Note: every value here is a machine-learned estimate of the named method's result; none was calculated or measured. Some random noise has been added.

The surrogate HSE06 prediction for the neutral-state binding energy of the first-neighbour pair formed by one La atom in place of a host Zr atom and one Ge atom in place of a host Hf atom in HfZrO4 is about 0.51 eV.
The table lists the surrogate r2SCAN interface segregation energy (referenced to the dopant inside the semiconductor, negative if the best interface site attracts it) for a single Na interstitial at the Ti/Si(001) interface (remark: an idealized interface) as -1.96 eV.
Applied to a vacant site bordered by two In and two Ge in substitutional positions in Si (Fd-3m), surrogate HSE06 gives the total neutral-cluster binding energy as about 4.8 eV.
Evaluating the pair stabilization energy (energy saved by combining two neutral defects into a neutral complex) for the 1NN complex of Cl on a host lattice site with vanadium at an interstitial site in germanium with surrogate HSE06 gives about 2.1 eV.
Property: work of separation after relaxation; system: W(110) on β-YF3-type YF3(001) with P at a coverage of 2/3 ML where the two meet (remark: this method failed a lab check: a work of adhesion's change between two substrates); surrogate r2SCAN+rVV10 value: 0.6 J/m².
The predicted relaxed work of separation for Al(111) deposited over Mn at 0.43 monolayer coverage on TiSi-ended Ti5Si3(0001) (Mn5Si3 structure) (remark: not checked against measurements), using surrogate r2SCAN, is 3.0 J/m2.
If you need the pairing energy (isolated neutral defects minus neutral pair, positive if bound) for an empty Zn lattice site as a nearest neighbour of substitutional Fe on the In site in InGaZnO4 (P2/m), surrogate HSE06 gives 0.9 eV.
Note that the surrogate HSE06 overall binding energy for the vacancy-dopant cluster AlCV in Si (remark: all defects neutral) is 1.76 eV.
Property: total complex binding energy (summed formation energies of the neutral constituents minus that of the neutral cluster); system: the vacancy-dopant cluster BiBe2V in germanium; surrogate HSE06 value: about 3.3 eV.
Surrogate HSE06 puts the neutral binding energy (referenced to the two isolated neutral defects, positive if pairing is favoured) for an interstitial Au atom and the Au_i defect on neighbouring sites in TiO2 (P42/mnm) at 0.0 eV.
The defect-defect binding energy for Br occupying one O site and one Fe atom in place of a host In atom side by side in bixbyite In2O3 (remark: all defects neutral), according to surrogate HSE06, is 0.57 eV.
The predicted relaxed separation work for Cu(001) bonded to VSi-ended A15-type V3Si(001) with Si at a coverage of 0.38 ML in between (remark: this method has passed no lab check, and failed one on pairs that react), using surrogate r2SCAN+rVV10, is about 3.15 J/m².
For Ir(001) deposited over B at a dose of 1.3e15 cm^-2 on Ga2O3(11-20) (corundum structure) (remark: not checked against measurements), we find the surrogate r2SCAN work of separation (relaxed separated slabs minus the joined interface, per unit area, with the impurity on its preferred side) to be 2.0 J/m2.
For reference, the surrogate r2SCAN work of separation for an overlayer of Cu(111) on B-ended aluminium diboride-type ZrB2(0001) with Ti impurities at 6.6e14 cm⁻² at the buried interface (remark: not checked against measurements) is 3.1 J/m2.
The surrogate HSE06 number for the pairwise binding energy of BAs containing Br substituting for As and the Ru interstitial as nearest neighbours (remark: all defects neutral) is 1.2 eV.
Turning to substitutional Sb on the Si site where CuAl meets Si(001) (remark: an idealized interface), the surrogate r2SCAN segregation energy (energy change on moving the dopant from inside the semiconductor to its most stable interface site) amounts to -1.14 eV.
For one Cl atom in an interstitial position held at the Bi3V complex in germanium, surrogate HSE06 gives the attachment energy (one extra neutral interstitial joining a neutral cluster, positive if bound) as 1.8 eV.
